Estimated by a model fitted to DFT

With ML-predicted r²SCAN+rVV10, we obtain for the AuZn(110)/zinc pyrovanadate (021) interface (remark: this method failed a lab check: work of separation) a work of separation W_sep of 0.97 J/m².

Calculations on the gold(110)/cesium germanium iodide (11-20) interface with ML-predicted r²SCAN+rVV10 (remark: this method failed a lab check: work of separation) yield a work of separation W_sep of 0.63 J/m².

Calculations on the LaPb3(111)/InGaO3(0001) interface with ML-predicted r²SCAN+rVV10 (remark: this method failed a lab check: work of separation) yield a work of separation W_sep of 1.09 J/m².

With ML-predicted r²SCAN+rVV10, we obtain for the zirconium silicon selenide (001)/Ti2Se(110) interface a work of separation W_sep of 1.79 J/m².

With ML-predicted r²SCAN+rVV10, we obtain for the ErAuSn(110)/beryllium oxide (11-20) interface a work of separation W_sep of 0.87 J/m².

Calculations on the thorium monophosphide (100)/calcium zirconate (010) interface with ML-predicted r²SCAN+rVV10 (remark: this method failed a lab check: work of separation) yield a work of separation W_sep of 1.89 J/m².

Calculations on the barium hydride bromide (001)/hafnium oxide (001) [Pbca] interface with ML-predicted r²SCAN+rVV10 yield a work of separation W_sep of 0.76 J/m².

Calculations on the Ag3AsSe3(11-20)/Ba2ZnBi2(011) interface with ML-predicted r²SCAN+rVV10 yield a work of separation W_sep of 1.08 J/m².